Q: What does ML-r²SCAN+rVV10 give for the single-layer PtSe2/Sn(101) interface?
A: The unrelaxed work of separation W_sep is 0.48 J/m^2.

Task: estimate the ML-r²SCAN+rVV10 result for the single-layer BiOCl/Os(0001) interface.
Answer: unrelaxed work of separation W_sep 0.46 J/m^2

Task: estimate the ML-r²SCAN+rVV10 result for the single-layer SnS2/Ta2Se interface.
Answer: unrelaxed work of separation W_sep 0.38 J/m^2

Task: estimate the ML-r²SCAN+rVV10 result for the single-layer MoSe2/IrTe2 interface.
Answer: unrelaxed work of separation W_sep 0.32 J/m^2